Output of a DFT surrogate (not calculations):

ZnCr2Te4 (Fd-3m) | ML-r2SCAN+rVV10 (remark: without LO-TO splitting) | highest zone-center phonon frequency: 255 cm⁻¹